Machine-learning estimates, not calculations

formula	functional	remark	work of separation [J/m²]
Sm(0001)/Nb6C5(11-1) interface	surrogate r2SCAN+rVV10	-	3.32
SnO2(100)/AlN(11-20) interface	surrogate r2SCAN+rVV10	-	1.5
Ca(001) on Ni2B(101) (CuAl2 structure)	surrogate r2SCAN+rVV10	this method has passed no lab check, and failed one on pairs that react	2.81
TaNi2(112)/V3Sb(100) interface	surrogate r2SCAN+rVV10	-	4.25
I4/m Hf5Te4(100) on Fm-3m SrO(100)	surrogate r2SCAN+rVV10	this method failed a lab check: work of separation	0.28
MoP2(010)/Y4C5(010) interface	surrogate r2SCAN+rVV10	-	2.56
CoAl(110)/PtSb(10-10) interface	surrogate r2SCAN+rVV10	-	2.52
Ti3AlN(111)/Lu(0001) interface	surrogate r2SCAN+rVV10	-	3.44
P-31m Ta2N(0001) on Fm-3m VH2(111)	surrogate r2SCAN+rVV10	-	5.04
Ti2N(111)/Al(100) interface	surrogate r2SCAN+rVV10	-	3.4
Pm-3n W(111) on P-3m1 PtSe2(0001)	surrogate r2SCAN+rVV10	-	2.75
CuSe2(101)/Ir3Ge7(100) interface	surrogate r2SCAN+rVV10	-	1.1
Im-3m Nb(110) on I-4 Zr3Te(110)	surrogate r2SCAN+rVV10	-	3.79
Ni3P(100)/BaPd(010) interface	surrogate r2SCAN+rVV10	-	2
Ca4Sb2O(001)/Ag2O(100) interface	surrogate r2SCAN+rVV10	-	2.24
PdTe(10-10)/RbHoS2(10-14) interface	surrogate r2SCAN+rVV10	this method failed a lab check: work of separation	0.37
HfGe2(010)/NaCl(100) interface	surrogate r2SCAN+rVV10	this method failed a lab check: work of separation	0.25
In(101) on top of TaN-terminated tungsten carbide-structured TaN(10−11)	surrogate r2SCAN+rVV10	this method has passed no lab check, and failed one on pairs that react	2.08
NaTmS2(0001)/Mg2V2O7(001) interface	surrogate r2SCAN+rVV10	-	0.57
Pnnm CaBr2(010) on R-3m RbLaSe2(10-14)	surrogate r2SCAN+rVV10	-	0.39
HfN(100)/Nb3Te(100) interface	surrogate r2SCAN+rVV10	-	2.82
β-W(100)/CaNb2O6(010) interface	surrogate r2SCAN+rVV10	this method failed a lab check: work of separation	2.41
C2/m NbSb2(001) on P63/mmc Ti(0001)	surrogate r2SCAN+rVV10	-	3.74
Ta(110) on top of B-terminated ReB2(0001)	surrogate r2SCAN+rVV10	this method has passed no lab check, and failed one on pairs that react	5.33
Be(0001) on top of PbF2(110)	surrogate r2SCAN+rVV10	this method failed a lab check: a work of adhesion's change between two substrates	0.42
PaIr3(100)/ScAl3(100) interface	surrogate r2SCAN+rVV10	-	6.41
LaZn(110)/SiO2(110) (I-42d) interface	surrogate r2SCAN+rVV10	this method failed a lab check: work of separation	2.34
Fm-3m Pt(111) on P6/mmm NbB2(10-11)	surrogate r2SCAN+rVV10	-	4.03
Ni(111)/Nb21S8(100) interface	surrogate r2SCAN+rVV10	-	3.64
LaInO3(100)/BaSrTi2O6(110) [perovskite (100)] interface	surrogate r2SCAN+rVV10	-	1.61
Nb(110)/V5Si3(101) interface	surrogate r2SCAN+rVV10	-	4.36
CuZn(110) on top of corundum-structured Al2O3(01−12)	surrogate r2SCAN+rVV10	this method failed a lab check: a work of adhesion's change between two substrates	0.97